Estimated by a model fitted to DFT

ML-estimated HSE06 gives hafnium-site sodium paired with a hydrogen interstitial defect in monoclinic ordered Hf0.5Zr0.5O2 (#7) (an ordered alloy) a binding energy of the complex ((Na_Hf-H_i)^+2 formed from Na_Hf^+1 + H_i^+1, positive = bound) of 0.36 eV. ML-estimated HSE06 predicts that aluminum-site phosphorus paired with aluminum-site tungsten in sapphire (Al2O3) has a binding energy of the complex ((P_Al-W_Al)^-4 formed from P_Al^-2 + W_Al^-2, positive = bound) of 1.27 eV. ML-predicted HSE06 predicts that a substitutional arsenic dopant paired with a substitutional tellurium dopant in Ge has a binding energy of the complex ((As_Ge-Te_Ge)^+1 formed from As_Ge^+1 + Te_Ge^+2 + 2 e⁻, positive = bound) of 0.29 eV. estimated HSE06 predicts that interstitial iron diffusion in bulk 2H-WSe2 (#194) (q = +1) has a migration barrier of 0.8 eV.